Output of a DFT surrogate for possibly hypothetical materials (not simulated directly):

ML-r2SCAN+rVV10 with HSE06 band edges run on titanium(0001) deposited on calcium oxide (001) (rock salt structure) finished: electron barrier = 1.04 eV
ML-r²SCAN run on cubic Al2NiSc3C (Fd-3m, No. 227) finished: formation energy = -0.68 eV per atom